| formula | symmetry | method | predicted bandgap energy [eV] |
|---|---|---|---|
| Be6 Cs1 O8 | P-1, #2 | ML-r2SCAN | 1.4 |
| ordered CrI1.5Cl0.5 | Pmn21, #31 | ML-r²SCAN+rVV10 | 0.9 |